Machine-learning estimates, not calculations

Task: estimate the ML-predicted HSE06 result for Mn on Hf's site next to N on O's site in monoclinic HfO2 (P21/c).
Answer: binding energy (positive if they attract) (Mn_Hf(0) + N_O(0) → Mn_Hf–N_O(0)) 1.18 eV

Q: What does ML-predicted HSE06 give for the $\mathrm{As_{C}}$–$\mathrm{Cl_{C}}$ complex in 4H-SiC?
A: The binding energy (positive if they attract) (Fermi level at the conduction band's bottom) is 0.26 eV.